Output of a DFT surrogate for real and hypothetical materials (not calculations).

crystal, theory, remark, n-type Schottky barrier [eV]
Ni on N-terminated diamond(111), ML-r2SCAN with HSE06 band edges, this method failed a lab check, 1.5
interface between Ta5Si3 and ZnO(000-1), ML-r2SCAN with HSE06 band edges, this method failed a lab check, 0.0
NbAl3 on ZnTe(001), ML-r2SCAN with HSE06 band edges, this method failed a lab check, 1.0
interface between Zr3Cu4Si2 and diamond(110), ML-r2SCAN with HSE06 band edges, this method failed a lab check, 4.3
interface between MoN and AlGaN2(0001), ML-r2SCAN with HSE06 band edges, this method failed a lab check, 1.3
"interface between VIr and Si(111), with segregated Pt", ML-r2SCAN with HSE06 band edges, this method failed a lab check, 0.7
interface between YAu and In2AsP(110), ML-r2SCAN with HSE06 band edges, this method failed a lab check, -0.2
interface between ScPt and AlGaN2(000-1), ML-r2SCAN with HSE06 band edges, this method failed a lab check, 1.7
interface between LaZn5 and β-Ga2O3(-201), ML-r2SCAN with HSE06 band edges, this method failed a lab check, -0.2
interface between NbGa3 and ZnO(0001), ML-r2SCAN with HSE06 band edges, this method failed a lab check, 0.0
interface between ZrZn2 and Ge(001), ML-r2SCAN with HSE06 band edges, this method failed a lab check, 0.4
interface between ErAu and SiGe(001), ML-r2SCAN with HSE06 band edges, this method failed a lab check; 4f levels left out, 0.3